# ML estimates for possibly hypothetical materials (not calculations)

We ran ML-r2SCAN+rVV10 on Ge₂IrSe₃ (P2₁/m) and found that its interband ε2 (1.25 eV) is 6.7.

We ran ML-r2SCAN+rVV10 on Cs₂PtICl₃ (Amm2) and found that its predicted band gap with spin-orbit coupling is 1.67 eV.

We ran ML-DFT (r2SCAN) on CoNi₅Al₆ intermetallic (Cmmm) (remark: probably metallic, and in good metals electrons carry most of the heat) and found that its minimum lattice thermal conductivity is 1.61 W/(m K).

When C₂H₅N₂Cl (Cmc2₁) is calculated with ML-r2SCAN+rVV10, the electron density of states mass is 5.4 m_e.